Estimates for ideal, clean interfaces

compound, method, remark, ideal work of separation [J/m^2]
YB2 (10-11) [P6/mmm]/InGaP2 (100) [P-4m2] [zincblende (110)] interface, ML-predicted r²SCAN+rVV10, this method failed a lab check: work of separation, 1.72
P-6m2 MoP(10-10) on Fm-3m Ca(110), ML-predicted r²SCAN+rVV10, -, 2.83
Fe4N (111) [Pm-3m]/SrHg (100) [Pm-3m] interface, ML-predicted r²SCAN+rVV10, -, 2.18
Ta2Ni (110) [I4/mcm]/ZnTe (100) [F-43m] interface, ML-predicted r²SCAN+rVV10, this method failed a lab check: work of separation, 2.55
Ti3AlC (100) [Pm-3m]/MoSe2 (0001) [P63/mmc] interface, ML-predicted r²SCAN+rVV10, this method failed a lab check: work of separation, 1.01
BiGaO3 (001) [Pcca]/4H SiC (11-20) interface, ML-predicted r²SCAN+rVV10, -, 2.18
Sr (111) deposited on ZrO2 (−111) (baddeleyite structure), ML-predicted r²SCAN+rVV10, this method failed a lab check: a work of adhesion's change between two substrates, 1.01
AuBr (001) [P42/ncm]/KDyS2 (0001) [R-3m] interface, ML-predicted r²SCAN+rVV10, -, 0.3